Machine-learning estimates, not calculations

With ML-r²SCAN+rVV10, we obtain for R$\bar{3}$m PdCoO$_{2}$(0001)/P3$_{1}$21 AlPO$_{4}$(0001) (remark: this method failed a lab check: work of separation) an interface separation energy of 2.37 J/m2.

With ML-r²SCAN+rVV10, we obtain for Fd$\bar{3}$m TiW(111) [bcc (111)]/Cmcm ZrTe$_{5}$(010) an interface separation energy of 2.37 J/m2.

With ML-r²SCAN+rVV10, we obtain for I4/mmm TiH$_{2}$(101)/R$\bar{3}$c TeO$_{3}$(01$\bar{1}$2) (remark: this method failed a lab check: work of separation) an interface separation energy of 5.54 J/m2.

With ML-r²SCAN+rVV10, we obtain for Fm$\bar{3}$m PtIn$_{2}$(111)/Pm$\bar{3}$m PdCu$_{3}$(111) an interface separation energy of 2.24 J/m2.

With ML-r²SCAN+rVV10, we obtain for La(001) on Mo2N(001) (anti-anatase structure) (remark: this method has passed no lab check, and failed one on pairs that react) a work of interfacial separation per unit area of 2.53 J/m2.

With ML-r²SCAN+rVV10, we obtain for P6$_{3}$/mcm Zr$_{5}$Al$_{3}$C(0001)/Fm$\bar{3}$m Ag(111) an interface separation energy of 2.51 J/m2.

With ML-r²SCAN+rVV10, we obtain for a La(001) coating on Si-terminated W$_{5}$Si$_{3}$(110) (W5Si3 structure) (remark: this method has passed no lab check, and failed one on pairs that react) a work of interfacial separation per unit area of 2.71 J/m2.

Calculations on Cmcm YGe$_{3}$(010)/Fm$\bar{3}$m ScSb(100) with ML-r²SCAN+rVV10 yield an interface separation energy of 1.46 J/m2.

With ML-r²SCAN+rVV10, we obtain for Pnma GdGaO$_{3}$(110)/R$\bar{3}$ MgPdF$_{6}$(01$\bar{1}$2) an interface separation energy of 2.28 J/m2.

With ML-r²SCAN+rVV10, we obtain for Pnma Co$_{2}$Si(001)/R$\bar{3}$m Bi$_{2}$Se$_{3}$(0001) (remark: this method failed a lab check: work of separation) an interface separation energy of 1.42 J/m2.

Calculations on Pm$\bar{3}$m LaSn$_{3}$(111)/Pnma Ca$_{3}$SiO(110) with ML-r²SCAN+rVV10 (remark: this method failed a lab check: work of separation) yield an interface separation energy of 1.24 J/m2.

With ML-r²SCAN+rVV10, we obtain for I4/mmm ZrH2(101) on I41/amd Sn(101) an interface separation energy of 1.72 J/m2.